Estimates, from a fitted model

Columns: ML-estimated thermal conductivity [W/(m K)]; ML-estimated coefficient of linear thermal expansion [10⁻⁶/K]; ML-estimated shear modulus [GPa]; ML-estimated mean atomic volume [Å³]
CuFeSeO is 6.0 9 22.4 16.7
PdBr is 8.1 26 11.5 23
LiYb0.99Er0.01F4 is 2.96 15 40.3 11.6
SRhBi is 4.90 10 61 19.3
CdBr is 1.11 38 9.0 29
SrCr3Br2Cl9 is 0.98 22 10.7 25
PtSe1.94S0.06 is 4.58 11 29.4 20
Ba3Se2S is 3.43 14 24.4 35
Zr1.12Ir0.392Rh0.588Sb0.9 is 6.8 7.7 68 20
Y5In2Te2 is 4.65 13 31.0 28
Rb4GeTe4 is 0.59 30 6.4 42
PdIn2S4 is 2.63 11 20.7 22
Zr0.4Ti0.6Co0.06Pb0.94O3 is 1.53 6.5 42.5 13.3
InAgHgS3 is 0.61 5.1 15.1 24
Ga5P3Se3 is 4.48 7.9 31.2 22
CuBiSe2 is 0.76 14 19.7 24
PbGeF6 is 1.32 19 23.7 12.8
SnS1.79Se0.21 is 2.77 11 22.0 23
Na3La2Gd3I6Cl12 is 0.68 25 10.6 30
BaAg2SnO4 is 1.63 11 24.7 16.6
In1.96Sb0.04N3 is 12.7 10 67 13.5
ZnTm0.1Cr1.9Se4 is 2.81 9 32.6 21
RbNa3WO5 is 1.32 23 23.7 15.6
Mo2S2O11F2 is 2.78 23 17.9 13.7
Nd0.7La0.3Co2Cu3O6.1 is 2.36 10 45.4 11.6
MgCd7Se8 is 2.86 4.2 15.1 28
W0.2Mo0.8Se2 is 24.3 9 35.1 20
LiBeBi is 8.4 17 36.8 18.6
Cd0.97Be0.03S (F-43m) is 7.6 4.5 18.4 24
Ca4EuSc3O12 is 3.61 9 61 12.9
Cu0.75Ag0.198Nb0.002InTe2 is 1.92 9 18.1 30
LiNdO2 is 2.47 15 54 12.9